## GdBe$_{2}$Fe$_{4}$O$_{8}$(FeO$_{3}$) in #33
ML-r²SCAN results
effective hole mass: 3.8 m₀

## NaAgP2O6 in C2/c
ML-r²SCAN results
effective hole mass: 10.5 m₀

## FePdCl6 in C2/c
ML-r2SCAN+U+rVV10 results
effective hole mass: 7.6 m₀

## KCaWReO8 in I41/a
ML-r²SCAN results
effective hole mass: 7.1 m₀

## Pb$_{3}$O$_{2}$Br$_{2}$ in #62
ML-r2SCAN+rVV10 results
effective hole mass: 2.96 m₀

## SnP$_{3}$O$_{6}$F$_{6}$ in #67
ML-r²SCAN results
effective hole mass: 5.0 m₀

## LiGeV2O6 in P1
ML-r2SCAN+U results
effective hole mass: 5.6 m₀

## Na$_{6}$Li$_{9}$As$_{5}$S$_{20}$ in #8
ML-r2SCAN+rVV10 results
effective hole mass: 2.34 m₀

## Zr2O(VO4)2 in Cmce
ML-r²SCAN results
effective hole mass: 4.2 m₀

## MnGeOSe in Pca21
ML-r²SCAN results
effective hole mass: 1.24 m₀

## Na3Tb(PO4)2 in I-4
ML-r²SCAN results
effective hole mass: 8.3 m₀

## ReHCl$_{6}$ in #2
ML-r2SCAN+rVV10 results
effective hole mass: 4.9 m₀